Estimated by a model fitted to DFT

PbClF(001) (P4/nmm)/AgBr(111) (Fm-3m) junction
functional: ML-r2SCAN+rVV10
ideal work of separation: 0.3 J/m^2

P3121 AlAsO4(0001) on P-3m1 Ho2O2Se(0001)
functional: ML-r2SCAN+rVV10
ideal work of separation: 1.5 J/m^2

Fm-3m HfC(100) on R-3m BaNiF6(11-20)
functional: ML-r2SCAN+rVV10
remark: this method failed a lab check: work of separation
ideal work of separation: 2.3 J/m^2

Fm-3m HgPo(100) on P-62m Pt2Ge(10-10)
functional: ML-r2SCAN+rVV10
ideal work of separation: 1.7 J/m^2

WC(10-10) (P-6m2)/VB(001) (Cmcm) junction
functional: ML-r2SCAN+rVV10
ideal work of separation: 5.2 J/m^2

P63/m Nb3Se4(10-10) on P-1 HfZrO4(101) [baddeleyite (-101)]
functional: ML-r2SCAN+rVV10
remark: this method failed a lab check: work of separation
ideal work of separation: 1.3 J/m^2

Mg(0001) (P6_3/mmc)/NbAu2(11-20) (P6/mmm) junction
functional: ML-r2SCAN+rVV10
ideal work of separation: 2.7 J/m^2

LaP(100) (Fm-3m)/PrOI(001) (P4/nmm) junction
functional: ML-r2SCAN+rVV10
ideal work of separation: 0.3 J/m^2

rutile-structured MgF2(101)–Pb(111) interface
functional: ML-r2SCAN+rVV10
remark: this method failed a lab check: a work of adhesion's change between two substrates
ideal work of separation: 0.3 J/m^2

Al(100) (Fm-3m)/In(001) (I4/mmm) junction
functional: ML-r2SCAN+rVV10
ideal work of separation: 1.3 J/m^2

CaSnO3(001) (Pnma)/CoF2(100) (P4_2/mnm) junction
functional: ML-r2SCAN+rVV10
ideal work of separation: 2.1 J/m^2

Imm2 Cu2GeTe3(010) on Fd-3m CoCr2O4(110)
functional: ML-r2SCAN+rVV10
remark: this method failed a lab check: work of separation
ideal work of separation: 1.1 J/m^2

WB(112) (I4_1/amd)/V(100) (Im-3m) junction
functional: ML-r2SCAN+rVV10
ideal work of separation: 5.3 J/m^2

MgPd(110) (Pm-3m)/ZnGeAs2(110) (I-42d) junction
functional: ML-r2SCAN+rVV10
remark: this method failed a lab check: work of separation
ideal work of separation: 1.7 J/m^2

Ru(0001) (P6_3/mmc)/Ta2N(0001) (P-31m) junction
functional: ML-r2SCAN+rVV10
ideal work of separation: 6.3 J/m^2

Ta(110) (Im-3m)/ZrW2(110) (Fd-3m) junction
functional: ML-r2SCAN+rVV10
ideal work of separation: 4.7 J/m^2

Ni3Sn4(001) (C2/m)/AuSn4(010) (Ccce) junction
functional: ML-r2SCAN+rVV10
ideal work of separation: 1.2 J/m^2

spinel-structured MgAl2O4(001)–Sn(100) interface
functional: ML-r2SCAN+rVV10
remark: this method failed a lab check: a work of adhesion's change between two substrates
ideal work of separation: 0.5 J/m^2

LaS(100) (Fm-3m)/TaO2(100) (P4_2/mnm) junction
functional: ML-r2SCAN+rVV10
ideal work of separation: 1.2 J/m^2

Ni3C(11-23) (R-3c)/CdP2(100) (Pna2_1) junction
functional: ML-r2SCAN+rVV10
remark: this method failed a lab check: work of separation
ideal work of separation: 1.9 J/m^2

Pm-3m YPd3(111) on P-6m2 TaN(10-11)
functional: ML-r2SCAN+rVV10
ideal work of separation: 3.6 J/m^2

Ti2GaC(0001) (P6_3/mmc)/BaCu2Se2(100) (Pnma) junction
functional: ML-r2SCAN+rVV10
remark: this method failed a lab check: work of separation
ideal work of separation: 3.4 J/m^2

V2AlC(10-10) (P6_3/mmc)/AuSn(10-11) (P6_3/mmc) junction
functional: ML-r2SCAN+rVV10
ideal work of separation: 1.7 J/m^2

Cmcm CaAg(010) on I41/amd Sn(110)
functional: ML-r2SCAN+rVV10
ideal work of separation: 1.6 J/m^2

P-6m2 TaN(10-10) on P4mm PbTiO3(100)
functional: ML-r2SCAN+rVV10
remark: this method failed a lab check: work of separation
ideal work of separation: 0.6 J/m^2

TiGe2(010) (Fddd)/Sb2Te(0001) (P-3m1) junction
functional: ML-r2SCAN+rVV10
ideal work of separation: 0.8 J/m^2

MoP(10-11) (P-6m2)/Y5Ge3(10-10) (P6_3/mcm) junction
functional: ML-r2SCAN+rVV10
ideal work of separation: 3.4 J/m^2

In(110) (I4/mmm)/MgSiN2(100) (Pna2_1) junction
functional: ML-r2SCAN+rVV10
remark: this method failed a lab check: work of separation
ideal work of separation: 1.1 J/m^2

BaTe(100) (Fm-3m)/Rb2Se3(010) (Cmc2_1) junction
functional: ML-r2SCAN+rVV10
ideal work of separation: 0.3 J/m^2

MgB2(10-11) (P6/mmm)/TiSi2(021) (Cmcm) junction
functional: ML-r2SCAN+rVV10
ideal work of separation: 2.3 J/m^2

ZnF2(100) (P4_2/mnm)/NaI(110) (Fm-3m) junction
functional: ML-r2SCAN+rVV10
ideal work of separation: 0.6 J/m^2

FeAl3Si2(110) (Pbcn)/CaBr2(110) (Pnnm) junction
functional: ML-r2SCAN+rVV10
remark: this method failed a lab check: work of separation
ideal work of separation: 0.5 J/m^2